These calculated values have been blurred a little, so none is exact

Diffusing La interstitials carrying total charge +3 in MgO [Fm-3m] (rock-salt) was studied in approximate HSE06 (remark: In r2SCAN a form with the displaced host atom further from the guest, or the host further rearranged, lies up to 0.9 eV below the lowest compact form; The r2SCAN search in 128 sites also met a path whose top is at only about 2.7 eV), where its migration barrier (in all three dimensions) equals 4.56 eV.
Within approximate r2SCAN, interstitial Pt in the 0 charge state in fluorite CaF2 is found to have a migration energy (in all three dimensions) of 0.9 eV.
Within approximate r2SCAN, the -1 state of P_Te + V_Te complex in ZnTe [F-43m] (zinc-blende) is found to have a migration barrier (in all three dimensions) of 2.75 eV.
Mg migration by the vacancy mechanism in In2O3 [Ia-3] (bixbyite, on In's site, paired with a vacancy of In, charge -4) was studied in approximate HSE06 (remark: The guest and the vacancy have formal charges of one sign, so they may repel, and be kept together only by the definition), where its migration enthalpy (in all three dimensions) equals 1.93 eV.
Diffusing Ag interstitials [+1] in germanium was studied in approximate HSE06, where its diffusion barrier (in all three dimensions) equals 0.1 eV.
Migration of interstitial Ru in AlAs [F-43m] (zinc-blende, charge +2) was studied in approximate r2SCAN (remark: At the highest saddle the closed shell isn't the lowest electronic state; If the spin changes on the way, to 2 unpaired electrons, the barrier in r2SCAN in the smaller cell could be as low as 2.23 eV; If the spin changes on the way, to 4 unpaired electrons, the barrier in r2SCAN could be as low as 2.14 eV; If the spin changes on the way, to 4 unpaired electrons, the barrier in HSE06 could be as low as 2.14 eV), where its migration barrier (in all three dimensions) equals 2.5 eV.
The +1 state of Cl on the S site paired with a S vacancy in WS2 [P63/mmc] (bulk 2H) was studied in approximate r2SCAN (remark: At the highest saddle the closed shell isn't the lowest electronic state), where its energy barrier for diffusion (excluding formation) (at least along [1 0 0]) equals 3.42 eV.
Interstitially diffusing Ag carrying total charge +2 in rhombohedral LaAlO3 (unpaired electrons: 1) was studied in approximate HSE06, where its hopping barrier for long-range diffusion (in all three dimensions) equals 1.56 eV.
S on the O site paired with a O vacancy in charge state +2 in litharge-type SnO was studied in approximate r2SCAN, where its migration energy (within the (0 0 1) plane) equals 0.96 eV.
Interstitial B atoms carrying total charge +1 in diamond was studied in approximate r2SCAN, where its long-range migration barrier (in all three dimensions) equals 1.18 eV.
Vanadium migration by the interstitial mechanism in Ga2O3 [C2/m] (β-phase, charge +3, unpaired electrons: 2) was studied in approximate DFT-r2SCAN (remark: In r2SCAN a form with the displaced host atom further from the guest, or the host further rearranged, lies up to 0.2 eV below the lowest compact form), where its migration barrier (along [0 0 1]) equals 0.21 eV.
Within approximate r2SCAN, interstitial Zn, q = +2 in Al2O3 (θ-phase) is found to have a migration energy (along [0 1 0]) of 0.65 eV.
Interstitial C in bcc Ta was studied in approximate r2SCAN, where its long-range migration barrier (in all three dimensions) equals 1.7 eV.
The -1 state of N interstitial in zinc-blende BAs was studied in approximate r2SCAN, where its activation energy for migration (in all three dimensions) equals 1.42 eV.
Hf migration by the interstitial mechanism in InP [F-43m] (zinc-blende, charge +2) was studied in approximate r2SCAN, where its long-range migration barrier (in all three dimensions) equals 1.45 eV.
Within approximate r2SCAN, the 0 state of Ru interstitial in SiC [P63mc] (4H) is found to have a migration barrier (within the (0 0 1) plane) of 1.93 eV.
Within approximate r2SCAN, Cr_Rh + V_Rh complex in fcc Rh is found to have a migration energy (in all three dimensions) of 1.64 eV.
Within approximate r2SCAN, Pd_int carrying total charge 0 in AlN (wurtzite) is found to have a hopping barrier for long-range diffusion (within the (0 0 1) plane) of 0.94 eV.
Diffusing He interstitials in the 0 charge state in ZnS (zinc-blende) was studied in approximate HSE06, where its long-range migration barrier (in all three dimensions) equals 1.13 eV.
Within approximate HSE06, La_Hf with a neighbouring V_Hf in the -5 charge state in polar orthorhombic HfO2 (remark: The r2SCAN search in 96 sites also met a path whose top is at only about 2.7 eV) is found to have an activation energy for migration (within the (0 1 0) plane) of 2.89 eV.
Within approximate r2SCAN, Mo in interstitial configuration [0] in GaAs [F-43m] (zinc-blende) (remark: If the spin changes on the way, to 4 unpaired electrons, the barrier in r2SCAN could be as low as 1.26 eV; If the spin changes on the way, to 4 unpaired electrons, the barrier in HSE06 could be as low as 1.27 eV; If the spin changes on the way, to 2 unpaired electrons, the barrier in r2SCAN in the smaller cell could be as low as 1.69 eV) is found to have a long-range migration barrier (in all three dimensions) of 1.79 eV.